* V5NiTe (P-6): ML-r2SCAN meta-GGA ε2 at 2 eV excluding the intraband (Drude) term 30.9
* TiTa2W5Hg (P4/nmm): ML-r2SCAN meta-GGA ε2 at 2 eV excluding the intraband (Drude) term 24.1
* Y2CuZn3Ga4 (Cmmm): ML-r2SCAN meta-GGA ε2 at 2 eV excluding the intraband (Drude) term 20.6
* Ba6 Co2 Cu11 Pd12 Pt1 (Cmmm): ML-r2SCAN meta-GGA ε2 at 2 eV excluding the intraband (Drude) term 18.4
* PrPdAl intermetallic (P6_3/mmc): ML-r2SCAN meta-GGA ε2 at 2 eV excluding the intraband (Drude) term 12.9
* C2 Hf1 P4 Ti2 Zr2 (P-3m1): ML-r2SCAN meta-GGA ε2 at 2 eV excluding the intraband (Drude) term 17.8
* Y5AuAl19 intermetallic (I4mm): ML-r2SCAN meta-GGA ε2 at 2 eV excluding the intraband (Drude) term 29.1
* B5 Cr1 Ge1 Sr2 Zn3 (Imm2): ML-r2SCAN meta-GGA ε2 at 2 eV excluding the intraband (Drude) term 14.5
* Sr2Ca2Ga3 intermetallic (C2/m): ML-r2SCAN meta-GGA ε2 at 2 eV excluding the intraband (Drude) term 11.8
* Ti3Pt7 intermetallic (C2/m): ML-r2SCAN meta-GGA ε2 at 2 eV excluding the intraband (Drude) term 32.4
* Co6ZnSi (P-6m2): ML-r2SCAN meta-GGA ε2 at 2 eV excluding the intraband (Drude) term 23.6
* cobalt bismuth arsenide (Co3BiAs6) (P321): ML-r2SCAN meta-GGA ε2 at 2 eV excluding the intraband (Drude) term 26.8
* magnesium strontium indium germanide (MgSrIn2Ge2) (P-4m2): ML-r2SCAN meta-GGA ε2 at 2 eV excluding the intraband (Drude) term 22.5
* LaZr3Zn2Ag9 intermetallic (R-3m): ML-r2SCAN meta-GGA ε2 at 2 eV excluding the intraband (Drude) term 14.9
* SrCa4Al4 intermetallic (I4/m): ML-r2SCAN meta-GGA ε2 at 2 eV excluding the intraband (Drude) term 13.5
* lithium silver copper arsenide (Li2AgCu2As2) (R-3m): ML-r2SCAN meta-GGA ε2 at 2 eV excluding the intraband (Drude) term 3.67